Estimates, from a fitted model

Columns: ML-estimated bulk modulus [GPa]; ML-estimated thermal conductivity k [W/m·K]; ML-estimated melting point [K]
Fe2Al9Ta: 130 4.16 1463
InTiSc3BrO2: 93 2.58 1765
Hf5B6: 215 49.3 2848
ZrInSe: 90 9.5 1635
RhSnCu: 143 35.8 1285
Rb2PdO2: 61 2.22 1204
C2GaH10Si: 8.9 2.16 304
Ag2C2: 73 18.4 1022